{"compound": "ZrGeO3Se", "space_group": "Cmc21", "method": "ML-r2SCAN+rVV10 and r2SCAN", "maximum TSM electromechanical coupling k² [%]": 1.7}
{"compound": "Ca2InN4Sb", "space_group": "Pmn2_1", "method": "ML-r2SCAN", "maximum TSM electromechanical coupling k² [%]": 24.6}
{"compound": "Bi4Ca5P14SnZn", "space_group": "P-43n", "method": "ML-r2SCAN and PBEsol+U", "maximum TSM electromechanical coupling k² [%]": 2.1}
{"compound": "Mo2N6Sr3", "space_group": "Imm2", "method": "ML-r2SCAN", "maximum TSM electromechanical coupling k² [%]": 52.5}